ML estimates for possibly hypothetical materials (not simulated directly):

Calculations on the (11-20) surface of SrReON2H (R3m) with ML-r2SCAN+rVV10 yield a VBM depth below vacuum of 4.28 eV.

With ML-r2SCAN+rVV10, we obtain for a dilute Rh solute in Nb (R-3m) a solution energy referenced to the solute's elemental chemical potential of -1.23 eV.

Calculations on triclinic Sr<sub>2</sub>Be<sub>2</sub>CoAgN<sub>3</sub> (P1, No. 1) with ML-HSE06 hybrid DFT yield a predicted energy gap of 0.49 eV.

With ML-r2SCAN meta-GGA, we obtain for trigonal Y<sub>3</sub>BeB<sub>3</sub>S (P3m1, No. 156) a predicted energy gap of 0.00 eV.

Calculations on a (11-20)-oriented surface of trigonal KLi<sub>5</sub>Nb<sub>6</sub>O<sub>12</sub> (P31m, No. 157) with ML-r2SCAN meta-GGA yield a VBM depth below vacuum of 2.92 eV.

Calculations on Ni3Sn4 on Si(001) with ML-r2SCAN with HSE06 band edges (remark: this method failed a lab check) yield an electron injection barrier of 0.60 eV.

With ML-r2SCAN+rVV10 with HSE06 band edges, we obtain for a Sb-on-Ge substitution in tetragonal GeSe<sub>2</sub> (I-42d, No. 122) (remark: further charges may be stable) a (1+/0) defect level above the top of the valence band of 1.07 eV.

With ML-r2SCAN meta-GGA, we obtain for monoclinic Hf<sub>4</sub>Ti<sub>2</sub>N<sub>3</sub>S<sub>3</sub> (C2/c, No. 15) an enthalpy of formation of -1.74 eV per atom.